Task: estimate the ML-r²SCAN result for the (021) surface plane of Ti2Pt4Ba3 intermetallic in No. 64.
Answer: ΔE_OOH* (r2SCAN) 1.2 eV

Task: estimate the ML-r2SCAN+rVV10 with HSE06 band edges result for 1L MoS2 supported on Re(0001) (remark: this method failed a lab check).
Answer: electron injection barrier 0.6 eV

Q: What does ML-r²SCAN give for Sc2CuPd3 intermetallic in No. 8?
A: The bulk elastic modulus is 130 GPa.

Q: What does ML-r²SCAN give for Hf2N (hafnium nitride) in No. 136?
A: The formation energy is -1.3 eV/atom.